ML estimates (not first-principles results).

We ran ML-r²SCAN on BaNbO6SrY [F-43m, no. 216] and found that its average electron effective mass is 0.76 m0.

We ran ML-r2SCAN with HSE06 band edges on a Ge vacancy defect in BaGeN2 [Cmce, no. 64] (remark: further charges may be stable) and found that its E(+/0) - E_VBM is 1.79 eV.